# Surrogate-model predictions for materials that may not exist (not first-principles results)

With ML-r2SCAN, we obtain for trigonal CrNaRbO4 [P31c, #159] a r2SCAN band gap before spin-orbit correction of 3.35 eV.